{"formula": "trigonal C14H20Se4", "sg": "P3m1", "xc": "ML-DFT-r2SCAN", "electron effective mass [m_e]": 2.12}
{"formula": "HgCr2O7", "sg": "P21", "xc": "ML-DFT-r2SCAN", "static dielectric constant": 8.0}